Crystal	Space group	System	Functional	Remark	Result
cubic cesium cobalt fluoride (Cs$_2$CoF$_6$)	Fm$\bar{3}$m, #225	-	ML-r2SCAN+U shifted to the HSE06 gap	-	n(0) 1.578
tetragonal titanium rhodium indium antimonide (Ti$_2$Rh$_2$InSb)	I$\bar{4}$2d, #122	-	ML-r²SCAN	-	electron effective mass m$_e$* along the c direction 1.22 m0
tetragonal intermetallic In$_4$Pt	I4/m, #87	-	ML-r²SCAN	-	heat capacity per unit mass at constant volume and 298 K 0.186 kJ/(kg K)
rhombohedral strontium silicide (Sr$_2$Si)	R$\bar{3}$m, #166	-	ML-r2SCAN + SOC	-	spin splitting of the valence band 0.00 meV
LaCdSbO	P4/nmm	at 300 K	ML-r²SCAN	-	lattice thermal diffusivity 1.50 mm²/s
monoclinic vanadium oxide (V$_2$O$_5$)	Cc, #9	Mo-on-vanadium substitution, in the growth regime where the defect forms most readily	ML-r2SCAN with HSE06 band edges	further charges may be stable	defect formation energy ΔH$_D$,q (q = +1, E$_F$ = E$_V$) -2.25 eV
monoclinic Ag$_4$Ga$_8$ZrMgCa$_6$	C2/m, #12	-	ML-r²SCAN	-	interband imaginary permittivity ε″ at 0.75 eV 46.1
orthorhombic intermetallic WAu$_3$Pd$_2$	Cmmm, #65	-	ML-r²SCAN	-	average imaginary part of the interband relative permittivity (800–2500 nm) 46.1
SrAg2AlSi	Imm2	-	ML-r²SCAN	-	optical absorption per unit volume of a small spherical particle in water between 700 and 1350 nm 8.7 μm²/μm³
trigonal InSiTe$_3$	P$\bar{3}$1m, #162	neutral vacant Te site, Te-rich conditions	ML-r2SCAN+rVV10	-	change in net magnetisation 0.00 μB
Ta3Cr3N	Fd-3m	-	ML-r²SCAN	-	site magnetic moment (max.) 0.77 μB
tetragonal intermetallic Bi$_2$MgRh$_4$Ga$_3$	P$\bar{4}$m2, #115	-	ML-r²SCAN	-	universal elastic anisotropy index 0.43
tetragonal lanthanum nickel iridium germanide (LaNiIrGe$_2$)	P4/nmm, #129	-	ML-r²SCAN	-	unscreened plasma energy (minimum over polarisation directions) 2.22 eV
PrAg2Ge2	Amm2	-	ML-r²SCAN	-	C$_{44}$ 48.7 GPa
tetragonal Mg$_2$Sr$_2$LiO$_2$F$_5$	I4/mmm, #139	-	ML-r2SCAN+rVV10	-	Young's modulus 153 GPa
orthorhombic C$_9$H$_{10}$HoN$_3$S$_9$	Pca2$_1$, #29	-	ML-r2SCAN+rVV10	-	C$_{33}$ 28 GPa